Estimates for ideal, clean interfaces

a cubic TaN(100)/rhombohedral KPrTe2(10-14) junction was studied in ML-r2SCAN+rVV10 (remark: this method failed a lab check: work of separation), where its work of separation (WoS) equals 0.9 J m⁻².